Predictions of a model fitted to DFT for possibly hypothetical materials

[ML-DFT-r2SCAN] Ta28Co6Pt (Cmcm, No. 63): bulk modulus = 217 GPa
[ML-r²SCAN+U+rVV10] Cs3UCl6 (P2_1/c, No. 14), absolute temperature 300 K: isotopically pure lattice thermal conductivity = 0.36 W/(m K)
[ML-DFT-r2SCAN] Gd5Mn2(100) surface (C2/c, No. 15): work function = 2.87 eV
[ML-r²SCAN+rVV10] two-layer Nb2AgS4 slab (remark: this method failed a lab check): work of separation = 0.406 J/m²